Approximate values: calculated results with some random noise added.

We consider ZrO2 covered by crystalline IrNb (remark: a learned potential made the glass), for which the approximate r2SCAN meta-GGA unrelaxed work of separation is about 4.13 J/m².
In the case of boron interstitial migration in aluminium nitride (triply positive), the migration barrier in the (0 0 1) plane from approximate HSE06 hybrid DFT is about 0.87 eV.
For the lowest energy found at a separation of 4.64 Å relative to the nearest-neighbor pair (charge state +1) of Sr on La's site next to a vacancy of O in rhombohedral LaAlO3 (R-3c), approximate r2SCAN meta-GGA yields about 0.0 eV.
For a system consisting of vacancy-assisted diffusion of substitutional palladium on iridium sites in iridium, the approximate r2SCAN meta-GGA monovacancy formation energy is 1.14 eV.
Method: approximate r2SCAN+rVV10 with HSE06 band edges; property: conduction band offset of PtSe2 with respect to BiTeI; structure: PtSe2 on BiTeI; value: about 1.16 eV.
Checked the approximate HSE06+SOC conduction band offset of Al0.1875Ga0.8125Sb with respect to Al0.8125Ga0.1875Sb for Al0.8125Ga0.1875Sb/Al0.1875Ga0.8125Sb on GaSb(001) and got about 0.01 eV.
What does approximate r2SCAN+rVV10 with HSE06 band edges give for the valence band offset of SnO with respect to ScOBr of ScOBr on SnO (remark: this method failed a lab check: barrier for holes)? about 1.9 eV.
Density functional theory with approximate HSE06+SOC puts the conduction band offset of Al0.6875Ga0.3125As0.9375P0.0625 with respect to AlAs for AlAs/Al0.6875Ga0.3125As0.9375P0.0625 grown on GaAs(001) at -0.01 eV.
The energy of segregation to the interface from within In0.5Ga0.5As for Sb_As or Sb_P at the In0.5Ga0.5As/InP(001) interface (1.43·10¹⁴ at./cm²), according to approximate HSE06 hybrid DFT, is 0.05 eV.
The approximate r2SCAN (Ansatz, on a learned potential's structure, mesh ang: 32) prediction for the segregation energy normalised per defect of the Cl-doped Ir Σ5(310) grain boundary (substitution at the loose site) is -2.55 eV.
The unrelaxed work of separation that approximate r2SCAN meta-GGA assigns to Al2O3 covered by Ni3Mo (remark: a learned potential made the glass) is about 1.37 J/m².
Checked the approximate r2SCAN+rVV10 with HSE06 band edges n-type Schottky barrier for Pm-3m TiIr3(110) on I41/amd ScVO4(101) (remark: this method failed a lab check: a barrier's change between two metals on one substrate) and got 0.33 eV.
We report the approximate r2SCAN meta-GGA dopant energy in bulk In0.5Al0.5P relative to bulk In0.5Ga0.5P for Se replacing P at the interface between In0.5Al0.5P and the In0.5Ga0.5P(001) substrate (1.55·10¹⁴ at./cm²) as about 0.07 eV.
[approximate HSE06 hybrid DFT] The pairing energy (neutral pair from neutral constituents, energy cost of separating the pair) for a defect pair of a hafnium dopant on an indium site and an indium vacancy in indium gallium zinc oxide (P2/m, No. 10, ordered alloy structure) (remark: Hf_In–v_In can rearrange into a lower defect; the host may rearrange around v_In(0)) is about 2.39 eV.
Applied to Y on Al's site next to Zr on Al's site in alpha-Al2O3 (R-3c) (remark: some electrons of Y_Al–Zr_Al(-2) may be the host's own; some electrons of Y_Al–Zr_Al(-3) may be the host's own), approximate PBE0 gives the charge-state transition level (3-/2-) referenced to the VBM as 8.95 eV.
Approximate r2SCAN meta-GGA monovacancy formation energy for vacancy-assisted diffusion of substitutional magnesium on rhodium sites in elemental rhodium: 1.7 eV.
The approximate HSE06 hybrid DFT number for the metastable charge-state transition level (3+/4+) referenced to the VBM of a defect pair of a fluorine dopant on an oxygen site and a nitrogen dopant on an oxygen site in hafnon (hafnium(IV) silicate) is -0.34 eV.
The predicted valence band offset of CdCl2 with respect to CaFI for a vertical CaFI/CdCl2 heterostructure of monolayers (remark: this method failed a lab check: barrier for holes), using approximate r2SCAN+rVV10 with HSE06 band edges, is -1.96 eV.
